Crystal  Symmetry  Functional  B0 [GPa]
cubic SiAs2O7  Pa-3  ML-r2SCAN  125